These calculated values have been blurred a little, so none is exact.

Approximate r2SCAN+rVV10 with HSE06 band edges electron barrier from the lower sheet into the upper for monolayer phosphorene stacked on monolayer SiH: about -1.2 eV.
Within the approximate r2SCAN+rVV10 with HSE06 band edges approximation, the electron barrier from the lower sheet into the upper for monolayer PtTeSe stacked on monolayer phosphorene takes the value about -0.5 eV.
In the approximate r2SCAN+rVV10 with HSE06 band edges description of monolayer HfNI stacked on monolayer PtSTe, the electron barrier from the lower sheet into the upper is about -0.17 eV.
With approximate r2SCAN+rVV10 with HSE06 band edges, the electron barrier from the lower sheet into the upper for monolayer GaS stacked on monolayer WSeTe is -0.2 eV.
The approximate r2SCAN+rVV10 with HSE06 band edges number for the electron barrier from the lower sheet into the upper of monolayer HfSSe stacked on monolayer WTe2 (remark: unreliable, as it has next to no gap) is -0.71 eV.
We report the approximate r2SCAN+rVV10 with HSE06 band edges electron barrier from the lower sheet into the upper for monolayer MoS2 stacked on monolayer SnS2 as 0.75 eV.
